Estimates, from a fitted model

# ML-estimated Debye θ [K]; ML-estimated bulk modulus [GPa]; ML-estimated formation enthalpy per atom [eV/atom]
PO2 | 350 25.5 -2.17
HoCuSn2 | 244 78 -0.53
Sr3Ru4Sn4 | 237 75 -0.38
KVBiP4 | 228 33.5 -0.40
La3Si6Pd20 | 271 145 -0.78
AlAu5 | 151 148 -0.16
As2Yb | 247 71 -0.95
ZrBr4 (zirconium tetrabromide) | 127 10.6 -1.58
Ga2Pd | 247 112 -0.51
SnRu (P6/mmm, hexagonal) | 301 136 -0.17
BaBiAs (I41md, tetragonal) | 167 40.7 -0.82
KRbO | 218 29.7 -1.24
Bi2P2SeO10 | 312 65 -1.79
NaFe3Ta4O12 (Im-3, cubic) | 456 191 -2.55
H2K3O10PSi2 | 432 44.8 -2.50
PrB2Pt2N | 339 215 -0.85
RbSc0.2Fe0.8F4 | 304 37.1 -3.00
YRu3Al2 | 365 161 -0.52
RbAlCuF6 | 363 49.3 -3.08
La4Sb2O | 201 68 -1.73
La5Mg11Co6 | 239 47.9 -0.12
LaMn13 | 389 107 -0.04
Ba3(ZnSb2)2 | 208 38.4 -0.85
Cd3Sb | 143 46.3 -0.04
Ba0.92Ni4Sb4.2Sn7.8 (Im-3, cubic) | 263 83 -0.33
B11Na4In9 | 336 70 0.01
Ti0.4Ni2Sn2.6 | 303 120 -0.32
Nd3Ga4Pd3 | 224 88 -0.85
Hf3Sb2 (Pnma, orthorhombic) | 222 112 -0.68
LaNiAg2 | 192 77 -0.20
AgTe2 | 167 47.1 -0.05
RbSn2Ru2 | 192 43.4 -0.09